Surrogate-model predictions

Crystal & Theory & Remark & Work of interfacial separation [J/m^2] \\
\hline
Pa-3 palladium diarsenide (110) on top of I-42d copper gallium telluride (110) & ML-predicted r²SCAN+rVV10 & this method failed a lab check: work of separation & 1.12 \\
Pm-3m TmTl(100) on R-3c Ga2O3(0001) & ML-predicted r²SCAN+rVV10 & this method failed a lab check: work of separation & 3.25 \\
Pm-3m TbZn(110) on top of Pm-3n V3Sb(110) & ML-predicted r²SCAN+rVV10 & - & 3.54 \\
P4/mmm CoPt(101) on top of Pm-3m rubidium calcium fluoride (110) & ML-predicted r²SCAN+rVV10 & this method failed a lab check: work of separation & 0.68 \\
P63/mmc TaS2(0001) on P63/mmc Nb4AlC3(0001) & ML-predicted r²SCAN+rVV10 & - & 2.86 \\
Cmcm niobium monoboride (010) on top of P42/mnm molybdenum dioxide (100) & ML-predicted r²SCAN+rVV10 & - & 3.31 \\
Fm-3m potassium sulfide (110) on top of Pbca hafnium oxide (010) & ML-predicted r²SCAN+rVV10 & - & 0.87 \\
P63/mmc Be(0001) on F-43m BAs(111)B & ML-predicted r²SCAN+rVV10 & this method failed a lab check: work of separation & 1.76 \\
I-42d zinc silicon arsenide (100) on top of R-3c lanthanum aluminate (01-12) & ML-predicted r²SCAN+rVV10 & - & 1.22 \\
P63/mcm Hf5Ge3(0001) on R-3m NaLuS2(0001) & ML-predicted r²SCAN+rVV10 & this method failed a lab check: work of separation & 1.25 \\
P41212 MgAs4(100) on top of F-43m zinc selenide (110) & ML-predicted r²SCAN+rVV10 & - & 0.54 \\
Fm-3m lead sulfide (110) on top of Pbcn rhodium(III) sulfide (001) & ML-predicted r²SCAN+rVV10 & - & 0.87 \\
P4/mmm CoPt(100) on top of I4/mmm krypton difluoride (101) & ML-predicted r²SCAN+rVV10 & this method failed a lab check: work of separation & 3.81 \\
P-62m palladium silicide (0001) on top of Pm-3m TmIn3(110) & ML-predicted r²SCAN+rVV10 & - & 2.45 \\
R-3m LiPb(10-11) on top of P21/c lanthanum vanadate (001) & ML-predicted r²SCAN+rVV10 & this method failed a lab check: work of separation & 1.06 \\
P6/mmm vanadium diboride (10-11) on top of P63/mmc titanium(0001) & ML-predicted r²SCAN+rVV10 & - & 5.22 \\